Calculated results with some random noise added

Calculations on a nearest-neighbor pair of substitutional strontium on the hafnium sublattice and a scandium atom occupying a hafnium site in HfO2 [Pca21] with approximate HSE06 (remark: the host may rearrange around Sc_Hf–Sr_Hf(+1); the host may rearrange around Sr_Hf(+1)) yield a binding energy (positive if they attract) (Sc_Hf(0) + Sr_Hf(+1) → Sc_Hf–Sr_Hf(+1)) of 0.43 eV.
With approximate HSE06, we obtain for a nearest-neighbor pair of Ge on the Si site and C substituting for Si in α-quartz SiO2 (remark: the host may rearrange around C_Si–Ge_Si(-2)) a 0/-2 ionization level above the VBM of 6.02 eV.
Calculations on Y-site La with an adjacent Y vacancy with charge -3 in Y2O3 (bixbyite) with approximate r2SCAN yield a migration barrier (in all three dimensions) of 2.95 eV.
Calculations on Hf on In's site next to a vacancy of Zn in InGaZnO4 [P2/m] (an ordered alloy) with approximate HSE06 yield a complex binding energy for total charge -1 of 0.75 eV.
Calculations on the W interstitial carrying total charge 0 in zinc-blende ZnS with approximate HSE06 (remark: The program warned of excitonic_instability at the lowest form or on the highest hop, so an electronic state may not be the lowest; At the highest saddle the closed shell isn't the lowest electronic state; If the spin changes on the way, to 4 unpaired electrons, the barrier in r2SCAN could be as low as 0.61 eV; If the spin changes on the way, to 4 unpaired electrons, the barrier in HSE06 could be as low as 0.64 eV; If the spin changes on the way, to 2 unpaired electrons, the barrier in r2SCAN in the smaller cell could be as low as 0.98 eV) yield a migration barrier (in all three dimensions) of 1.46 eV.
Calculations on the N_O-Y_Hf complex in HfZrO4 [Pc] (an ordered alloy) with approximate HSE06 yield a binding energy (positive if they attract) (Fermi level at the conduction band's bottom) of -0.39 eV.
Calculations on the V_F-H_i pair in CaF2 [Fm-3m] with approximate HSE06 yield a binding energy of the complex formed via v_F(+1) + H_i(+1) → v_F–H_i(+2) of 0.02 eV.
Calculations on one H atom in an interstitial position with the H interstitial as its nearest neighbour in α-SnO with approximate HSE06 yield a transition level above valence band (+2/0) of -0.16 eV.
With approximate HSE06, we obtain for the S_C-Ti_Si pair in 4H-SiC a position of the +2/+1 level above the VBM of 1.92 eV.
Calculations on Zn at an In site paired with a Zn atom occupying an In site in zinc-blende InP [F-43m] with approximate HSE06 yield a binding energy of the -2 complex of 0.01 eV.
Calculations on the 1NN complex of the Mn-on-Ga substitution with Li on the Ga sublattice in wurtzite GaN with approximate HSE06 yield a transition level above valence band (-2/-3) of 2.9 eV.
Calculations on a complex of a Hf_Zr substitution and a F_i interstitial in m-ZrO2 with approximate HSE06 (remark: Hf_Zr–F_i can rearrange into a lower defect; the host may rearrange around F_i(0); F_i can rearrange into a lower defect) yield a neutral binding energy of -0.33 eV.
Calculations on As occupying one C site as a nearest neighbour of a single Sn atom replacing C in diamond with approximate HSE06 (remark: As_C–Sn_C(+1) may not be converged) yield a reaction energy gain for As_C(+1) + Sn_C(0) → As_C–Sn_C(+1) of -3.03 eV.
With approximate HSE06, we obtain for F occupying one S site with the Cl_S substitutional defect as its nearest neighbour in 2H-MoS2 an energy of the 0/-1 transition above the valence band top of 0.98 eV.
Calculations on C on O's site next to Ga on In's site in cubic In2O3 with approximate HSE06 yield a binding energy with pair and constituents neutral of 1.47 eV.
With approximate HSE06, we obtain for Ge on Si's site next to interstitial N in diamond cubic Si [Fd-3m] a complex binding energy, Ge_Si(0) + N_i(0) → Ge_Si–N_i(0) of -0.23 eV.
With approximate HSE06, we obtain for the Si-on-Al substitution directly beside an extra N atom between lattice sites in wurtzite AlN a pair binding energy at total charge +1 of 0.58 eV.
With approximate HSE06, we obtain for the La vacancy and a vacant O site on neighbouring sites in rhombohedral LaAlO3 [R-3c] an association energy for v_La(-3) + v_O(+2) → v_La–v_O(-1) of 1.5 eV.
Calculations on a nearest-neighbor pair of an extra, interstitial O atom and P replacing a Si atom in zinc-blende SiGe [F-43m] (an ordered alloy) with approximate HSE06 (remark: P_Si–O_i(+1) can rearrange into a lower defect; P_Si(+1) can rearrange into a lower defect) yield a pair binding energy at total charge +1 of 0.95 eV.
With approximate HSE06, we obtain for N-site P with an adjacent N vacancy [+1] in BN (hexagonal) a migration barrier (within the (0 0 1) plane) of 5.19 eV.
Calculations on a single Zr atom replacing Al directly beside C on the Al sublattice in α-Al2O3 with approximate HSE06 (remark: C_Al–Zr_Al(-2) has rearranged away from the named sites; the host may rearrange around C_Al–Zr_Al(-2); the host may rearrange around C_Al(-3)) yield a binding energy (positive if they attract) (C_Al(-3) + Zr_Al(+1) → C_Al–Zr_Al(-2)) of 2.53 eV.
With approximate HSE06, we obtain for O at a site normally held by P with the H_i defect as its nearest neighbour in 3C-GaP a binding energy in the neutral charge state of 2.37 eV.
With approximate HSE06, we obtain for B on Be's site next to a vacancy of O in wurtzite BeO (remark: B_Be–v_O(-3) can rearrange into a lower defect; B_Be–v_O can rearrange into a lower defect) a defect-pair binding energy for B_Be(-3) + v_O(0) → B_Be–v_O(-3) of 2.16 eV.
Calculations on interstitial Au diffusion in GaAs [F-43m] (zinc-blende, charge +1) with approximate HSE06 yield a migration barrier (in all three dimensions) of 0.36 eV.
Calculations on substitutional N on the Ge site with S occupying one Ge site as its nearest neighbour in diamond-cubic Ge with approximate HSE06 yield a stabilization energy of the pair in N_Ge(0) + S_Ge(+1) → N_Ge–S_Ge(+1) of 2 eV.
With approximate HSE06, we obtain for an O atom occupying an As site next to a missing As atom in zinc-blende AlAs [F-43m] (remark: the host may rearrange around O_As–v_As(0); the host may rearrange around O_As–v_As(-1); O_As–v_As can rearrange into a lower defect) an energy of the 0/-1 transition below the conduction band bottom of -0.06 eV.
With approximate HSE06, we obtain for a vacant O site and substitutional Ti on the Ga site on neighbouring sites in β-Ga2O3 an energy gain upon Ti_Ga(0) + v_O(0) → Ti_Ga–v_O(0) of -0.05 eV.
With approximate HSE06, we obtain for the nearest-neighbour configuration of a single Sb atom replacing Sn and a vacancy on the Sn sublattice in tetragonal rutile SnO2 (remark: Sb_Sn–v_Sn can rearrange into a lower defect; v_Sn can rearrange into a lower defect) a fixed-charge binding energy (q = -2) of 1.84 eV.
With approximate r2SCAN, we obtain for Ni_Mo bound to a nearest-neighbour Mo vacancy in bcc Mo a long-range migration barrier (in all three dimensions) of 1.57 eV.
With approximate HSE06, we obtain for a vacancy on the N sublattice as a nearest neighbour of O on the N sublattice in beta-Si3N4 [P63/m] a location of ε(0/-1) above the valence band edge of 3.75 eV.
With approximate r2SCAN, we obtain for the interstitial Zr atom, q = +1 in GaSb [F-43m] (zinc-blende, unpaired electrons: 3) (remark: If the spin changes on the way, to 1 unpaired electrons, the barrier in r2SCAN could be as low as 1.47 eV) an activation energy for migration (in all three dimensions) of 1.88 eV.
Calculations on Co_Ni with a neighbouring V_Ni in NiSi [Pnma] (orthorhombic) with approximate r2SCAN yield a migration barrier (along [0 1 0]) of 2.15 eV.